Surrogate-model predictions

## P-6m2 TaN(10-11) on C2/m CoGe(110)
surrogate r2SCAN+rVV10 results
interface separation energy: 4.04 J/m²

## orthorhombic NiSi(001) grown on orthorhombic CaAg(001)
surrogate r2SCAN+rVV10 results
interface separation energy: 2.25 J/m²